Estimated by a model fitted to DFT

monoclinic ZrO2 (space group P21/c), Sb on Zr's site next to interstitial F
functional: surrogate DFT-HSE06
E_bind for (Sb_Zr–F_i) (q = +1) formed from Sb_Zr (q = +1) + F_i (q = 0) (> 0 is attractive): 0 eV

ferroelectric orthorhombic hafnium(IV) oxide, pair made of a Cd dopant on a Hf site and an As dopant on an O site
functional: ML-predicted DFT-HSE06
E_bind for EF at the CBM (> 0 is attractive): -0.02 eV

3C-SiC (space group F-43m), Te on C's site next to a vacancy of C
functional: estimated DFT-HSE06
E_bind for (Te_C–V_C) (q = +4) formed from Te_C (q = +2) + V_C (q = +2) (> 0 is attractive): -0.63 eV

bixbyite diindium trioxide (space group No. 206), pair made of an In-site vacancy and a S dopant on an O site
functional: ML-estimated DFT-HSE06
remark: shallow levels aren't counted
(5+/3+) level relative to the valence band maximum: 1.4 eV

wurtzite ZnO (space group P63mc), La on Zn's site next to P on O's site
functional: ML-DFT-HSE06
remark: shallow levels aren't counted
(1+/0) level relative to the valence band maximum: 1.12 eV

diamond cubic elemental silicon, pair made of a H interstitial defect and substitutional Se
functional: ML-estimated DFT-HSE06
E_bind for (Se_Si–H_i) (q = 0) formed from Se_Si (q = +1) + H_i (q = -1) (> 0 is attractive): 1.42 eV

w-aluminium nitride, pair made of a Na interstitial defect and an I dopant on a N site
functional: ML-DFT-HSE06
remark: shallow levels aren't counted
(1+/1−) level relative to the valence band maximum: 5.31 eV

wurtzite GaN (space group P63mc), Cu on Ga's site next to Mg on Ga's site
functional: ML-predicted DFT-HSE06
remark: shallow levels aren't counted
(2−/3−) level relative to the valence band maximum: 2.35 eV

alpha-aluminum(III) oxide (space group No. 167), pair made of a C dopant on an O site and an Ag dopant on an Al site
functional: estimated DFT-HSE06
remark: shallow levels aren't counted
(2+/1+) level relative to the valence band maximum: 2.38 eV

2H-tungsten(IV) selenide, pair made of a Sb dopant on a W site and a Nb dopant on a W site
functional: ML-DFT-HSE06
E_bind for (Nb_W–Sb_W) (q = -1) formed from Nb_W (q = -1) + Sb_W (q = -1) + h⁺ (> 0 is attractive): -0.18 eV

ceria (CeO2) (space group Fm-3m), Li on Ce's site next to Se on O's site
functional: estimated DFT-HSE06
E_bind for (Li_Ce–Se_O) (q = -3) formed from Li_Ce (q = -3) + Se_O (q = 0) (> 0 is attractive): 1.19 eV

β-gallium sesquioxide (space group No. 12), pair made of a Fe dopant on a Ga site and an As dopant on an O site
functional: ML-predicted DFT-HSE06
remark: shallow levels aren't counted
(4+/3+) level relative to the valence band maximum: 1.17 eV

tetragonal germanium(IV) oxide, pair made of a C interstitial defect and a N dopant on an O site
functional: ML-DFT-HSE06
remark: shallow levels aren't counted
(1+/0) level relative to the valence band maximum: 3.12 eV

β-trisilicon tetranitride, pair made of a Be interstitial defect and a Ga dopant on a Si site
functional: ML-estimated DFT-HSE06
remark: shallow levels aren't counted
(1+/1−) level's depth below the conduction band minimum: 1.7 eV